Estimates, from a fitted model

# ML-estimated mean atomic volume [Å³ per atom]; ML-estimated formation enthalpy [eV/atom]; ML-estimated bulk modulus B [GPa]; ML-estimated Debye temperature θ_D [K]; ML-estimated linear thermal expansion coefficient [10⁻⁶ K⁻¹]
V5H9N2ClO3, 9.27, -0.97, 57, 475, 17
Hf3Si2P6O25 [No. 163], 13.61, -3.01, 90, 511, 2.3
Na0.9K0.1Bi, 30.3, -0.39, 25, 138, 32
Y3Se4, 24.6, -2.13, 74, 261, 13
K3BiCl6, 30.5, -1.73, 15, 172, 34
Mg6Y6Mo2O17, 11.87, -3.24, 150, 553, 9
Cs3Na3Fe2F12, 16.58, -2.90, 37, 291, 23
Fe2Ge, 12.34, -0.08, 150, 362, 15
RbAg2Fe3P4ClO14, 13.25, -2.05, 79, 401, 11
K4Mo5H4S2O23, 14.30, -1.82, 25, 276, 30
BaBiBrO2, 22.8, -2.12, 40, 187, 18
EuSb3Se3I4Br, 33.3, -0.69, 20, 134, 23
LuSiGa4, 18.32, -0.35, 79, 288, 15
TeClF7, 16.68, -1.65, 10, 163, 34
BaGe2(BO4)2, 12.37, -2.54, 78, 455, 9
NbZnBiO5, 13.30, -2.11, 90, 345, 8
MgSn4Rh, 21.7, -0.37, 79, 268, 16
CsBr0.06I0.94OF4, 19.62, -1.82, 14, 147, 36
SrSi3Al2O10 [P21/m], 11.96, -3.34, 110, 615, 6.1
Hg3PBrO4, 16.96, -1.30, 58, 181, 21
Mn2Ag2Te5Pb2O17, 13.99, -1.23, 80, 308, 11
NiF3 [No. 15], 11.01, -1.85, 38, 389, 19
Yb2B5F21, 12.87, -3.45, 26, 317, 16
B2HfRu3, 12.20, -0.57, 280, 433, 6.9